ML estimates for possibly hypothetical materials:

With ML-r2SCAN+rVV10, we obtain for Tl₂BeSn₂Se₆ (C2) a formation energy from the elements of -0.52 eV atom⁻¹. With ML-HSE06, we obtain for Ca3TaNb2IrN2 (P-1) an estimated energy gap of 0.00 eV. Calculations on amorphous La49Al41Si10 oxide with ML-r2SCAN (remark: a learned potential made the glass) yield an estimated gap with tail states of 4.18 eV. Calculations on C₃₂H₂₂PGa₈O₄S₄ (P1) with ML-r2SCAN+rVV10 yield an estimated energy gap of 0.71 eV. With ML-r2SCAN, we obtain for TiNbZn (Fmm2) a formation energy from the elements of -0.11 eV atom⁻¹. Calculations on a-Al₀.₈₃Hf₀.₁₇O₁.₃₅₉N₀.₁₅₁ with ML-r2SCAN (remark: a learned potential made the glass) yield an energy of formation per atom of -2.90 eV atom⁻¹. With ML-r2SCAN+rVV10, we obtain for Fm3̄m VN (100) on I4̄2d CuInSe₂ (103) (remark: this method failed a lab check) a work of separation of 0.82 J/m². Calculations on SrCa₂O₃ (Cmmm) with ML-r2SCAN yield an orientation-averaged linear expansion coefficient α(300 K) of 12.7 ×10⁻⁶ K⁻¹.